{"compound": "Sr11Pb3Br12O8", "space_group": "P21/c", "method": "ML-r²SCANh", "remark": "without LO-TO splitting", "maximum zone-center phonon frequency (no LO-TO splitting) [cm^-1]": 536}